Surrogate-model predictions.

With ML-DFT-r2SCAN, we obtain for a WSi₂/InGaAs₂(001) Schottky contact an interface energy of 1.97 J/m².